Estimates for ideal, clean interfaces

At the ML-predicted r2SCAN+rVV10 level, the NbGa₃(001)/BaO₂(001) interface (remark: this method failed a lab check: work of separation) shows an interfacial work of separation of 3.6 J m-2. According to ML-predicted r2SCAN+rVV10, Fd-3m MgCu2(111) on Pnma PdSi(101) has an interfacial work of separation of 2.8 J m-2. According to ML-predicted r2SCAN+rVV10, the TiAl(101)/AlGaAs₂(112) [zincblende (110)] interface (remark: this method failed a lab check: work of separation) has an interfacial work of separation of 1.79 J m-2. At the ML-predicted r2SCAN+rVV10 level, R-3c Ni3C(01-12) on Pnma PbCl2(001) (remark: this method failed a lab check: work of separation) shows an interfacial work of separation of 1.32 J m-2. At the ML-predicted r2SCAN+rVV10 level, Pd(111) on rutile-type SiO₂(100) (remark: this method failed a lab check: a work of adhesion's change between two substrates) shows an interfacial work of separation of 0.5 J m-2. According to ML-predicted r2SCAN+rVV10, Mg(0001) on Bi2O3(010) (bismite structure) (remark: this method failed a lab check: a work of adhesion's change between two substrates) has an interfacial work of separation of 0.68 J m-2. According to ML-predicted r2SCAN+rVV10, the TaTe₂(20-1)/Pd₂Si(0001) interface has an interfacial work of separation of 1.27 J m-2. At the ML-predicted r2SCAN+rVV10 level, the YAg(110)/HfB₂(10-11) interface shows an interfacial work of separation of 2.81 J m-2. At the ML-predicted r2SCAN+rVV10 level, the TiC(100)/Bi₂GeO₅(100) interface (remark: this method failed a lab check: work of separation) shows an interfacial work of separation of 1.27 J m-2. According to ML-predicted r2SCAN+rVV10, the NiB(111)/ThOSe(001) interface (remark: this method failed a lab check: work of separation) has an interfacial work of separation of 0.53 J m-2. At the ML-predicted r2SCAN+rVV10 level, I4/mcm W2B(001) on Fm-3m Al(110) shows an interfacial work of separation of 3.94 J m-2. According to ML-predicted r2SCAN+rVV10, the MgAl₂Se₄(0001)/LaOF(001) interface has an interfacial work of separation of 0.28 J m-2.